Rough figures, taken from calculations and perturbed at random

Formula  Symmetry  Case  Theory  Remark  Result
InGaZnO4  P2/m  complex of aluminum in place of one gallium atom and lithium on the zinc site, an ordered alloy  approximate HSE06  -  pair binding energy (Al_Ga(0) + Li_Zn(0) → Al_Ga–Li_Zn(0)) 0.58 eV
monoclinic HfO2  -  Ba on Hf's site next to La on Hf's site  approximate HSE06  -  pair binding energy at total charge -3 -0.05 eV
MgO  Fm-3m  F_O-Ti_Mg complex  approximate HSE06  -  binding energy (positive if they attract) (F_O(+1) + Ti_Mg(0) + e⁻ → F_O–Ti_Mg(0)) 0 eV
zinc-blende GaAs  F-43m  nearest-neighbour pair of As occupying one Ga site and the O-on-As substitution  approximate HSE06  -  binding energy (positive if they attract) (As_Ga(0) + O_As(+1) → As_Ga–O_As(+1)) 1.67 eV
ZnTe  F-43m  nearest-neighbor pair of P at a Te site and N replacing a Te atom  approximate HSE06  the host may rearrange around N_Te–P_Te(+2)  binding energy (positive if they attract) (N_Te(-1) + P_Te(-1) + 4 h⁺ → N_Te–P_Te(+2)) 0.85 eV
zinc-blende CdTe  -  one In atom in place of a host Cd atom next to the H_i defect  approximate HSE06  -  binding energy for all-neutral constituents 1.24 eV
4H-SiC  -  H_i-H_i pair  approximate HSE06  -  binding energy in the neutral charge state 3.18 eV
zinc-blende GaSb  F-43m  Ga_Sb-Zn_Ga pair  approximate HSE06  Ga_Sb(-1) may not be converged  binding energy of the pair in charge state -2 0.09 eV
silicon  -  Zn on Si's site next to interstitial Ni  approximate HSE06  -  Fermi-level-dependent binding energy at the valence band's top 1.14 eV
zinc-blende GaP  F-43m  missing phosphorus atom next to a H_i interstitial  approximate HSE06  v_P–H_i can rearrange into a lower defect; v_P can rearrange into a lower defect  charge-conserving binding energy for v_P(+1) + H_i(+1) → v_P–H_i(+2) 1.62 eV
cuprite Cu2O  -  Na on Cu's site next to a vacancy of Cu  approximate HSE06  -  association energy for Na_Cu(0) + v_Cu(-1) → Na_Cu–v_Cu(-1) 0.96 eV
bulk 2H-WS2  -  S vacancy beside O replacing a S atom  approximate HSE06  -  binding energy at E_F = mid-gap -0.06 eV